ML estimates for real and hypothetical materials.

Calculations on Fe76Ni6B18 metallic glass (at.%) with ML-r2SCAN meta-GGA (remark: a learned potential made the glass) yield a ΔEf of 0.0 eV per atom.
Calculations on Ba52Cu42Hf6 metallic glass (at.%) with ML-r2SCAN meta-GGA (remark: a learned potential made the glass) yield a ΔEf of 0.0 eV per atom.
With ML-r2SCAN+rVV10, we obtain for a-B80Ta20 (ρ = 1.864 g/cm³) (remark: a learned potential made the glass) a ΔEf of 0.0 eV per atom.
With ML-r2SCAN+rVV10, we obtain for a-Hf0.68B0.32O1.84 (remark: a learned potential made the glass) a ΔEf of -3.4 eV per atom.
Calculations on a-(TiO2)0.455(HfO2)0.409(Nb2O5)0.136 with ML-r2SCAN+rVV10 (remark: a learned potential made the glass) yield a ΔEf of -3.3 eV per atom.
Calculations on amorphous Ta55Zn22Ga16Si7 oxide with ML-r2SCAN+rVV10 (remark: a learned potential made the glass) yield a ΔEf of -2.7 eV per atom.
Calculations on a-(ZnO)0.53(HfO2)0.3(WO3)0.17 with ML-r2SCAN+rVV10 (remark: a learned potential made the glass) yield a ΔEf of -2.5 eV per atom.
With ML-r2SCAN+rVV10, we obtain for a-Ti7B93 (at.%, ρ = 2.512 g/cm³) (remark: a learned potential made the glass) a ΔEf of 0.1 eV per atom.